Machine-learning estimates, not calculations

At the surrogate r2SCAN+rVV10 level, Fd-3m LaNi2(100) on R-3m KLaO2(10-14) (remark: this method failed a lab check: work of separation) shows a work of separation of 1.1 J/m².
At the surrogate r2SCAN+rVV10 level, AgGaSe2(101) [I-42d] covered by HfB2(10-11) [P6/mmm] (remark: this method failed a lab check: work of separation) shows a work of separation of 1.6 J/m².